Output of a DFT surrogate for materials that may not exist (not first-principles results):

Formula  Theory  Remark  Young's modulus of elasticity [GPa]
amorphous Si83C17 at 2.272 g/cm³  ML-r2SCAN+rVV10  a learned potential made the glass  125
a-Ag48In23Te29 (at.%)  ML-r2SCAN+rVV10  a learned potential made the glass  40
amorphous Si57W23Ga13Ti7 oxide  ML-r2SCAN+rVV10  a learned potential made the glass  49
a-Ta2O5–HfO2–Y2O3 (74.5 mol% Ta2O5, 18.2 mol% HfO2, 7.3 mol% Y2O3)  ML-r2SCAN+rVV10  a learned potential made the glass  97
amorphous Co56B28Ga16  ML-r²SCAN  a learned potential made the glass; the modulus is about 15% above a fully relaxed glass's  174
a-Si39H32N29 (mass density 1.707 g cm⁻³)  ML-r2SCAN+rVV10  a learned potential made the glass  51
amorphous Co55Ge45 oxynitride with 31% N  ML-r2SCAN+rVV10  a learned potential made the glass  96
amorphous Fe64B29Ni7  ML-r²SCAN  a learned potential made the glass; the modulus is about 15% above a fully relaxed glass's  196